Provenance: each value below was estimated by a machine-learned model emulating the named method, and none was calculated or measured. Some random noise has been added.

The work of separation obtained with ML-r2SCAN for Nb(110) bonded to tetragonal zirconia-type HfO2(101) with O at a dose of 8.9e14 cm^-2 in between (remark: not checked against measurements) is 1.2 J/m^2.
Going by ML-r2SCAN, the relaxed film-substrate work of separation for the Sr(001)/SnO(001) interface after the addition of S at a coverage of 1/2 ML (remark: not checked against measurements) should be about 0.45 J/m^2.
With the ML-r2SCAN+rVV10 functional, the work of separation for Sn(100)/VC(001) with F at an areal density of 2.6 nm^-2 between film and substrate (remark: this method has passed no lab check, and failed one on pairs that react) works out to 0.73 J/m^2.
With the ML-r2SCAN+rVV10 functional, the relaxed separation energy per unit area for Ti(0001) in contact with ScN(001) across an interface containing an amount of Cl equivalent to 1.00 ML (remark: this method failed its lab check) works out to 0.6 J/m^2.
If you need the work of separation for the Au(001)/Ru-ended RuSi(111) boundary decorated with a sheet density of 9.4e14 Cl atoms per cm² (remark: this method has passed no lab check, and failed one on pairs that react), ML-r2SCAN+rVV10 gives about 0.4 J/m^2.
In ML-r2SCAN+rVV10, the impurity-modified work of separation associated with the Cu(001)-on-Sb2O3(100) interface carrying 3.0 atoms/nm² of C (remark: this method failed a lab check: a work of adhesion's change between two substrates) is 0.4 J/m^2.
If you need the separation energy per unit area (after relaxation, impurity kept on the side that minimizes the energy) for an interface holding F at an areal density of 5.0 nm^-2 between Sb(0001) and C-ended W2C(110) (remark: this method has passed no lab check, and failed one on pairs that react), ML-r2SCAN+rVV10 gives 0.3 J/m^2.
ML-r2SCAN+rVV10 predicts the relaxed work of separation (impurity left on the energetically preferred surface) for a film of Ir(001) on Na2O(111) with 5.8e14 atoms/cm² of S at the interface (remark: this method failed a lab check: a work of adhesion's change between two substrates) to be about 0.73 J/m^2.
What does ML-r2SCAN+rVV10 give for the relaxed work of separation of Ta(110) in contact with Ti-ended Ti2AlN(0001) across an interface containing a sheet density of 5.2e14 O atoms per cm² (remark: this method has passed no lab check, and failed one on pairs that react)? 4.0 J/m^2.
In ML-r2SCAN, the relaxed interfacial work of separation associated with Cd(0001) on B-ended AlB2(0001) with Mn at 0.86 monolayer coverage where the two meet (remark: not checked against measurements) is about 2.0 J/m^2.
In ML-r2SCAN+rVV10, the work of adhesion (energy per area to part the interface into relaxed surfaces, leaving the impurity where the energy is lower) associated with the Cr(110)-on-LaOBr(001) interface carrying 4.9e14 H atoms per square centimetre (remark: this method failed a lab check: a work of adhesion's change between two substrates) is about 0.3 J/m^2.
The ML-r2SCAN number for the work of separation (relaxed separated slabs minus the joined interface, per unit area, with the impurity on its preferred side) of TiAl(101) deposited over N at a dose of 9.7e14 cm^-2 on La2SiO5(-101) (remark: not checked against measurements) is 0.9 J/m^2.
